Machine-learning estimates, not calculations

At the estimated r²SCAN+rVV10 level, Al(111) on top of zinc-blende BN(111)A (remark: this method failed a lab check: work of separation) shows a W_sep of 3.4 J/m2.